Machine-learning estimates, not calculations

crystal	theory	remark	work of separation [J/m²]
trigonal Ti3O(10-10) on orthorhombic Sr2Si(100)	ML-predicted r2SCAN+rVV10	this method failed a lab check: work of separation	1.59
cubic Si(100) on tetragonal Ba2ZrS4(001)	ML-predicted r2SCAN+rVV10	-	0.82
hexagonal Cd(0001) on trigonal AgScSe2(0001)	ML-predicted r2SCAN+rVV10	this method failed a lab check: work of separation	1.19
R-3m MoB2(01-12) on Fm-3m ScSb(100)	ML-predicted r2SCAN+rVV10	-	2.08
Ir(001) on Al-ended V2AlC(0001) (211 MAX structure)	ML-predicted r2SCAN+rVV10	this method has passed no lab check, and failed one on pairs that react	5.46
cubic Ca(110) on tetragonal BiOI(001)	ML-predicted r2SCAN+rVV10	this method failed a lab check: work of separation	0.75
Im-3m V(110) on P-3m1 Nd2O2Se(0001)	ML-predicted r2SCAN+rVV10	this method failed a lab check: work of separation	2.1
hexagonal Pd2Si(0001) on cubic SrHg(111)	ML-predicted r2SCAN+rVV10	-	1.95
Fm-3m HfB12(111) on Pm-3m TmMg(100)	ML-predicted r2SCAN+rVV10	-	4.56
hexagonal Co(10-10) on cubic NiAl(110)	ML-predicted r2SCAN+rVV10	-	3.74
orthorhombic BaZnF4(010) on cubic Rb2TeCl6(110)	ML-predicted r2SCAN+rVV10	-	0.18
hexagonal Hf(0001) on hexagonal Ta4AlC3(0001)	ML-predicted r2SCAN+rVV10	-	5.1
Cmcm V2B3(010) on C2/m TiO(201)	ML-predicted r2SCAN+rVV10	-	3.91
cubic Au(111) on trigonal Pr2O2S(0001)	ML-predicted r2SCAN+rVV10	this method failed a lab check: work of separation	0.94
tetragonal NiF2(110) on cubic Na2S(110)	ML-predicted r2SCAN+rVV10	-	1.13
I4/mmm Y2BiO2(001) on Pnma CaSnO3(010)	ML-predicted r2SCAN+rVV10	this method failed a lab check: work of separation	3.28
hexagonal LaGa2(0001) on tetragonal TiAl(001)	ML-predicted r2SCAN+rVV10	-	3.66
tetragonal K2PdCl4(001) on cubic MgTe2(100)	ML-predicted r2SCAN+rVV10	-	0.23
Pmn21 AgCu2PS4(010) on Fm-3m NaF(100)	ML-predicted r2SCAN+rVV10	-	0.27
hexagonal Tl(10-11) on cubic AlSb(110)	ML-predicted r2SCAN+rVV10	this method failed a lab check: work of separation	0.65
cubic LaNi2(111) on cubic YIr2(111)	ML-predicted r2SCAN+rVV10	-	4.33
4H SiC(0001)B on trigonal CaO2H2(0001)	ML-predicted r2SCAN+rVV10	-	3.98
cubic TmAu(110) on tetragonal Ti3Ge(110)	ML-predicted r2SCAN+rVV10	-	2.5
Mg(0001)/LaAlO3(10−10) (rhombohedral perovskite type) stack	ML-predicted r2SCAN+rVV10	this method failed a lab check: a work of adhesion's change between two substrates	0.93
cubic Bi2Ir2O7(100) on cubic ScS(100)	ML-predicted r2SCAN+rVV10	-	2.25
tetragonal Pa(110) on cubic NaF(100)	ML-predicted r2SCAN+rVV10	this method failed a lab check: work of separation	0.85
Pm-3m MgAg(100) on I41/amd YSi2(001)	ML-predicted r2SCAN+rVV10	-	1.93
orthorhombic SrSn(001) on W(110) [Im-3m]	ML-predicted r2SCAN+rVV10	-	2.07
Sc(0001)/WO2(111) (tugarinovite type) stack	ML-predicted r2SCAN+rVV10	this method has passed no lab check, and failed one on pairs that react	3.31
cubic V(100) on cubic LiI(100)	ML-predicted r2SCAN+rVV10	this method failed a lab check: work of separation	0.65
P63/mmc Zr(10-11) on Pnma Sr2Sn(001)	ML-predicted r2SCAN+rVV10	this method failed a lab check: work of separation	1.59
rhombohedral Bi2Te2S(0001) on rhombohedral Bi2Te2Se(0001)	ML-predicted r2SCAN+rVV10	-	0.3